These calculated values have been blurred a little, so none is exact.

Density functional theory with approximate r2SCAN (VASP, relaxed) puts the segregation energy from the bulk for substitutional As on Si site 1 of plane 2, with 4 Si nearest neighbors, in sample 2 of an amorphous Co0.50Si0.50 contact to Si at -0.82 eV.
Within approximate HSE, the transition level above valence band (+1/0) for C on Si's site next to Hf on Si's site in α-quartz SiO2 (P3221) (remark: C_Si–Hf_Si can rearrange into a lower defect) comes to about 1.2 eV.
Result for a PtSTe/HfSSe heterobilayer (remark: this method failed a lab check: barrier for holes), approximate r2SCAN+rVV10 with HSE06 band edges level, hole barrier from the lower sheet into the upper: -1.15 eV.
Approximate dielectric-dependent hybrid + spin-orbit coupling puts the hole barrier from the first layer into the second for the lanthanum scandate/LaLu0.75Y0.25O3 interface, strained to Ba0.5Pb0.5HfO3 (001) at about -0.17 eV.
Here the metastable transition level below conduction band (+1/0) for N on P's site next to a vacancy of In in zinc-blende InP (F-43m) (remark: N_P–v_In(+1) can rearrange into a lower defect; the host may rearrange around N_P–v_In(+1); N_P–v_In(0) can rearrange into a lower defect; the host may rearrange around N_P–v_In(0); N_P–v_In can rearrange into a lower defect) is given by approximate HSE as -0.06 eV.
The approximate r2SCAN+rVV10 value of the unrelaxed work of separation for 1L gallium(II) sulfide supported on zirconium silicon sulfide is about 0.1 J/m².
In this work, the binding energy (positive if they attract) (between neutral defects) for an Y_Hf-S_O pair in monoclinic HfO2 (P21/c, no. 14) (remark: a level of S_O–Y_Hf may be missing) at the approximate HSE level is 1.2 eV.
The approximate PBE0 number for the transition level above valence band (0/-2) of a N_i-Ta_Hf pair in monoclinic HfO2 (P21/c, no. 14) (remark: Ta_Hf–N_i(-2) can rearrange into a lower defect; Ta_Hf–N_i can rearrange into a lower defect) is about 3.9 eV.
[approximate r²SCAN] The lowest energy found relative to the nearest pair (charge -2, 5.87 Å apart) for a Vac_Ga-Si_Ga pair in CuAu-I ordered InGaAs2 (P-4m2, no. 115, an ordered alloy) (remark: Si_Ga–v_Ga(-2) can rearrange into a lower defect; Si_Ga–v_Ga can rearrange into a lower defect) is 0.50 eV.
Property: activation energy of diffusion; system: vacancy-assisted diffusion of substitutional Cu on Nb sites in bcc Nb; approximate r²SCAN value: about 3.5 eV.
Checked the approximate r²SCAN free energy of segregation to grain boundaries for La dissolved in Au at 750 K and got about -1.1 eV.
For the segregation energy at the deepest site of K dissolved in Cu at 500 K, approximate r²SCAN yields -2.0 eV.
Density functional theory with approximate r²SCAN puts the migration barrier (within the (0 0 1) plane) for interstitial W (W_i) diffusion in tetragonal SnO (2+ charge state, unpaired electrons: 2) (remark: The search reached its limit of time before it had tried every likely hop, so a lower path is likelier than usual; r2SCAN's barrier changed by +0.36 eV from the smaller supercell to the larger, so it may not be converged in the cell's size; If the spin changes on the way, to 0 unpaired electrons, the barrier in r2SCAN could be as low as 2.15 eV; If the spin changes on the way, to 0 unpaired electrons, the barrier in HSE06 could be as low as 2.08 eV) at 2.4 eV.
Note that the approximate r²SCAN segregation energy (from the interior of In0.5Ga0.5P) for the copper interstitial at the interface between In0.5Al0.5P and the In0.5Ga0.5P(001) substrate (0.78×10¹⁴ per cm²) is about -0.10 eV.
Turning to the titanium(0001)/β-gallia-structured gallium oxide (100) interface (remark: the interface didn't stay intact), the approximate r2SCAN+rVV10 with HSE06 band edges electron barrier amounts to about 0.75 eV.
Based on approximate r²SCAN, the shift of the band offsets (Al0.25Ga0.75As less GaAs) for In replacing Al or Ga at the interface of Al0.25Ga0.75As grown on GaAs(001) (1.56×10¹⁴ per cm²) is estimated at about 0.0 eV.
The shift of the band offsets (In0.5Ga0.5As less InP) for Sc replacing Ga or In at the interface of In0.5Ga0.5As grown on InP(001) (0.72×10¹⁴ per cm²), according to approximate r²SCAN, is about 0.00 eV.
